{"compound": "Mo6Cu3Sr2BaO24", "space_group": "No. 14", "method": "ML-r²SCAN+U", "mh [m_0]": 20.2}
{"compound": "MgSeO3·2H2O", "space_group": "No. 14", "method": "ML-DFT-r2SCAN", "mh [m_0]": 7.0}